# Approximate values from a learned model for materials that may not exist (not first-principles results)

ML-HSE06 + SOC gives a MgS/In0.6875Ga0.3125As0.3125P0.6875 heterostructure on a (110) Ge substrate (remark: this method failed a lab check) an Ec(In0.6875Ga0.3125As0.3125P0.6875) - Ec(MgS) of -0.74 eV. ML-r2SCAN predicts that Y2N (P42/mnm) has a ρ(300 K) of 39.1 μΩ cm. ML-r2SCAN with HSE06 band edges predicts that the BaSi6–InAlP2(001) interface (remark: this method failed a lab check) has an n-type barrier height of 1.04 eV. ML-r2SCAN predicts that the LaPt5–CdS(0001) interface has an interface energy per unit area of 0.16 J/m².